Estimated by a model fitted to DFT

Q: What does ML-estimated r2SCAN+rVV10 give for cubic LaH2(110) on rutile-type IrO2(100)?
A: The interfacial work of separation is 3.7 J/m2.